Estimated by a model fitted to DFT

When Cl migration by the interstitial mechanism in LaAlO3 (R-3c) (rhombohedral, charge +3) is calculated with ML-estimated HSE06, the migration barrier is 2.18 eV.
We ran surrogate r²SCAN on Pt migration by the vacancy mechanism in TiSi2 (Fddd) (C54, on Si's site, paired with a vacancy of Si) and found that its migration barrier is 1.4 eV.
When migration of the $\mathrm{Br_{O}}$–$\mathrm{Vac_{O}}$ pair in rutile germanium dioxide (charge state +3) is calculated with ML-estimated HSE06, the migration barrier is 2.64 eV.
We ran estimated r²SCAN on $\mathrm{Zr_{i}}$ diffusion in hexagonal lanthanum oxide (charge state +4) and found that its migration barrier is 1.7 eV.
We ran ML-predicted r²SCAN on migration of the $\mathrm{Te_{O}}$–$\mathrm{Vac_{O}}$ pair in bixbyite yttrium oxide (charge state 0) and found that its migration barrier is 3.01 eV.
We ran ML-r²SCAN on $\mathrm{Te_{i}}$ diffusion in corundum alumina (charge state +2) and found that its migration barrier is 2.48 eV.
When Se migration by the interstitial mechanism in ZrO2 (P21/c) (monoclinic, charge +2) is calculated with ML-predicted HSE06, the migration barrier is 2.56 eV.
When $\mathrm{P_{i}}$ diffusion in wurtzite zinc oxide (charge state +1) is calculated with ML-estimated r²SCAN, the migration barrier is 1.18 eV.
When $\mathrm{Co_{i}}$ diffusion in fluorite-type calcium fluoride (charge state +3) is calculated with ML-predicted HSE06, the migration barrier is 2.49 eV.
We ran surrogate HSE06 on interstitial vanadium diffusion in β-silicon nitride (charge state 0) and found that its migration barrier is 0.71 eV.
When migration of the $\mathrm{Au_{Ir}}$–$\mathrm{Vac_{Ir}}$ pair in fcc iridium is calculated with estimated r²SCAN, the migration barrier is 2.47 eV.
We ran ML-r²SCAN on Sc migration by the vacancy mechanism in Ni (Fm-3m) (fcc, on Ni's site, paired with a vacancy of Ni) and found that its migration barrier is 1.36 eV.